These calculated values have been blurred a little, so none is exact

When N on O's site next to Si on Hf's site in polar orthorhombic HfO2 is calculated with approximate HSE06 (remark: some electrons of N_O–Si_Hf(-2) may be the host's own), the energy of the -1/-2 transition above the valence band top is 4.95 eV. When substitutional Sr on the La site adjacent to Al substituting for La in hexagonal La2O3 (P-3m1) is calculated with approximate HSE06, the CBM-referenced depth of ε(0/-1) is 4.3 eV. When a complex of a Hf_Ga substitution and an extra, interstitial O atom in β-Ga2O3 (C2/m) is calculated with approximate HSE06, the neutral complex dissociation energy is 1.43 eV. We ran approximate HSE06 on substitutional F on the O sublattice next to Ga at a Zr site in monoclinic ZrO2 and found that its binding energy of the complex formed via F_O(+1) + Ga_Zr(0) → F_O–Ga_Zr(+1) is 0.21 eV. When In on Si's site next to interstitial O in diamond cubic Si (Fd-3m) is calculated with approximate HSE06, the binding energy of the complex formed via In_Si(0) + O_i(0) → In_Si–O_i(0) is -0.43 eV. We ran approximate HSE06 on substitutional Be on the C site in the first coordination shell of Mg on the C sublattice in diamond and found that its ε(+1/0) referenced to the valence band edge is 0.7 eV. When a B_Ga substitution paired with lithium replacing a gallium atom in wurtzite GaN is calculated with approximate HSE06, the pair binding energy at total charge -1 is 0.84 eV. We ran approximate HSE06 on H migration by the interstitial mechanism in AlN (P63mc) (wurtzite, charge -1) and found that its migration barrier (along [0 0 1]) is 1.76 eV. When the 1NN complex of one Al atom in place of a host Si atom with one C atom in an interstitial position in 4H-SiC is calculated with approximate HSE06, the transition level above valence band (+3/+1) is -0.35 eV. When a nearest-neighbor pair of an O vacancy and a vacancy on the O site in rhombohedral perovskite LaAlO3 is calculated with approximate HSE06, the binding energy in the neutral charge state is 0.33 eV. When Sr replacing a Hf atom beside a Sr atom occupying a Hf site in HfZrO4 (Pc) (an ordered alloy) is calculated with approximate HSE06 (remark: Sr_Hf–Sr_Hf(-4) can rearrange into a lower defect), the transition level above valence band (-2/-4) is 1.43 eV. We ran approximate HSE06 on Ge on Al's site next to Ge on Al's site in sapphire (Al2O3) (remark: some electrons of Ge_Al–Ge_Al(-4) may be the host's own) and found that its -2/-4 level, VBM-referenced is 8.12 eV.